Estimates from a network trained on simulations for known or invented materials (not simulated directly).

formula & space group & system & theory & result \\
\hline
Na2AlGaS4 & I-42d & - & ML-r2SCAN+rVV10 and r2SCAN & position of the strongest infrared absorption band 399 cm^-1 \\
CoTmGe & P$\bar{6}$2m & - & ML-r2SCAN meta-GGA & λ × ρ$_0$ 34.5 ×10⁻¹⁶ Ω m² \\
NiBaSiO$_4$ & Pnma & temp. 300 K & ML-r2SCAN+U & isochoric volumetric heat capacity 2.31 MJ/(m³ K) \\
MnFe$_3$Mg$_3$O$_8$ & R$\bar{3}$m & - & ML-r2SCAN+U & specific isochoric heat capacity c$_v$ at T = 298 K 0.678 J/g·K \\